Approximate values from a learned model for known or invented materials (not simulated directly):

[ML-r2SCAN meta-GGA] MgBO(PO4) [P21/c]: largest phonon DOS gap = 95 cm⁻¹
[ML-r2SCAN meta-GGA] LiV₂InS₄ [I-42m]: largest phonon DOS gap = 27 cm⁻¹
[ML-r2SCAN meta-GGA] AgBiIn₄Se₈ [P4₂/ncm]: largest phonon DOS gap = 7 cm⁻¹
[ML-r2SCAN+rVV10] CdInPb₃Se₄I₂ [P-1]: largest phonon DOS gap = 8 cm⁻¹
[ML-r2SCAN meta-GGA] TiAuSi [P-6m2]: largest phonon DOS gap = 49 cm⁻¹
[ML-r2SCAN meta-GGA] Be7In5Si14Ni7As4P29 [P-1]: largest phonon DOS gap = 30 cm⁻¹
[ML-r2SCAN+U] Na3Cu2WO6 [C2/m]: largest phonon DOS gap = 35 cm⁻¹
[ML-r2SCAN meta-GGA] Mn₉Br₂ClF₁₅ [R3]: largest phonon DOS gap = 7 cm⁻¹
[ML-r2SCAN+U] Ba₂CrNbO₆ [Fm-3m]: largest phonon DOS gap = 91 cm⁻¹
[ML-r2SCAN meta-GGA] Cr2S3 [P-31c]: largest phonon DOS gap = 9 cm⁻¹
[ML-r2SCAN meta-GGA] Ta₄Ti₂Ge₅ [Ibam]: largest phonon DOS gap = 0 cm⁻¹
[ML-r2SCAN+U] Sr₂ErWS₆ [P2₁/c]: largest phonon DOS gap = 46 cm⁻¹
[ML-r2SCAN+rVV10] Li3InS3 [P213]: largest phonon DOS gap = 27 cm⁻¹
[ML-r2SCAN meta-GGA] MgTi₂S₄ [C2/m]: largest phonon DOS gap = 1 cm⁻¹
[ML-r2SCAN+rVV10] MgHf4S8 [C2/m]: largest phonon DOS gap = 21 cm⁻¹
[ML-r2SCAN meta-GGA] Cu₂GeO₃ [Cc]: largest phonon DOS gap = 145 cm⁻¹